Task: estimate the ML-r2SCAN+rVV10 result for Rh5Au2 (space group Cmcm).
Answer: electronic density of states at the Fermi level N(EF) 1.2 per eV per atom

Q: What does ML-r²SCAN give for Ta10GaW3N10 (space group I4/m)?
A: The electronic density of states at the Fermi level N(EF) is 0.27 per eV per atom.

Q: What does ML-r²SCAN give for Mg4In10Au (space group I4/m)?
A: The electronic density of states at the Fermi level N(EF) is 0.37 per eV per atom.

Q: What does ML-r²SCAN give for MnAl9Fe7Ru (space group C2/m)?
A: The electronic density of states at the Fermi level N(EF) is 0.40 per eV per atom.